Please note that all values here are machine-learned estimates of the indicated method's results, not actual calculations or measurements. Some random noise has been added.

Property: pair binding energy; system: the Sb-on-Se substitution paired with Cr on the Mo sublattice at nearest-neighbour distance in monolayer MoSe2 (remark: all defects neutral); ML-estimated DFT-HSE06 value: 0.9 eV.
Here the pair binding energy (neutral pair from neutral constituents, energy released on pairing) for substitutional H neighboring substitutional vanadium in diamond (carbon) is given by ML-estimated DFT-HSE06 as 8.72 eV.
The ML-estimated DFT-HSE06 number for the pair binding energy (energy released on pairing) for neutral defects of Mn on Ge's site next to interstitial Zr in rutile GeO2 (P42/mnm) is about 4.1 eV.
At the ML-estimated DFT-HSE06 level, the binding energy (cost of moving the two defects far apart, all species neutral) for one B atom adsorbed on the sheet next to a single Li adatom in monolayer MoSe2 is 1.3 eV.
Turning to Cd incorporated on the In sublattice neighboring interstitial Ru (Cd(In)–Ru(i)) in bixbyite In2O3 (Ia-3), the ML-estimated DFT-HSE06 E_bind (energy cost of separating the pair) for neutral defects amounts to about 3.10 eV.
